In place of calculations or measurements, all entries below give a machine-learned model's estimate of what the named method would yield. Some random noise has been added.

ML-predicted r²SCAN puts the relaxed separation work (lower of the values for leaving the impurity on the film or on the substrate) for Al3Sc(111) on α-cristobalite-type SiO2(001) with 8.3 nitrogen atoms per square nanometre between them (remark: not checked against measurements) at 2.2 J/m2.
Question: For Re(0001) in contact with Mo2N(001) across an interface containing 1.0e15 atoms/cm² of sulfur (remark: not checked against measurements), what is the work of separation (relaxed separated slabs minus the joined interface, per unit area, with the impurity on its preferred side) in ML-predicted r²SCAN? Answer: 1.2 J/m2.
Entry for the Bi(0001)/Ta2Si(101) junction incorporating 10.6 atoms of hydrogen per square nanometre (remark: this method has passed no lab check, and failed one on pairs that react): ML-predicted r2SCAN+rVV10 relaxed film-substrate work of separation = 0.85 J/m2.
Result for the Ru(0001)/baddeleyite-type HfO2(-111) boundary decorated with oxygen at 0.14 monolayer coverage (remark: this method failed a lab check: a work of adhesion's change between two substrates), ML-predicted r2SCAN+rVV10 level, work of separation after relaxation: 1.4 J/m2.
The ML-predicted r²SCAN value of the work of separation for the Ag(111)/RuO2(101) stack with 3.1 hydrogen atoms per square nanometre between the layers (remark: not checked against measurements) is 0.84 J/m2.
For the Tl(0001)-on-CoSi(001) interface carrying 1.1e15 atoms/cm² of zirconium (remark: this method has passed no lab check, and failed one on pairs that react), the interfacial work of separation (both surfaces relaxed, impurity retained by the one that binds it more strongly) at the ML-predicted r2SCAN+rVV10 level of theory is 2.1 J/m2.
The ML-predicted r2SCAN+rVV10 functional places the relaxed film-substrate work of separation for the Tl(0001)/TiC(001) interface after the addition of nitrogen at 3/4 monolayer coverage (remark: this method has passed no lab check, and failed one on pairs that react) at 0.90 J/m2.
Using ML-predicted r2SCAN+rVV10, we find that the work of separation for the In(101)/baddeleyite-type ZrO2(001) boundary decorated with fluorine at a coverage of 1/3 ML (remark: this method failed a lab check: a work of adhesion's change between two substrates) is 1.3 J/m2.
In the ML-predicted r²SCAN description of Pt(001) in contact with SrF2(111) across an interface containing an amount of hydrogen equivalent to 0.13 ML (remark: not checked against measurements), the work of separation (relaxed separated slabs minus the joined interface, per unit area, with the impurity on its preferred side) is 0.2 J/m2.
Method: ML-predicted r2SCAN+rVV10; property: separation energy per unit area (after relaxation, impurity kept on the side that minimizes the energy); structure: the Pt3Sn(111)/Pd-terminated PdCoO2(0001) junction incorporating carbon at an areal density of 6.7 nm^-2 (remark: this method has passed no lab check, and failed one on pairs that react); value: 3.47 J/m2.
ML-predicted r²SCAN puts the work of separation for the Pt3Sn(111)/TiC(001) interface with hydrogen at 2/3 monolayer coverage (remark: not checked against measurements) at 1.0 J/m2.
For Au(111)/C49-type TiSi2(010) with 1.4e15 atoms/cm² of oxygen between film and substrate (remark: not checked against measurements), we find the ML-predicted r²SCAN relaxed separation work (lower of the values for leaving the impurity on the film or on the substrate) to be about 0.9 J/m2.
